Estimates for ideal, clean interfaces

At the surrogate r2SCAN+rVV10 level, tetragonal FeNi (001) covered by cubic CoAl (100) shows a work of separation of 5.5 J/m^2.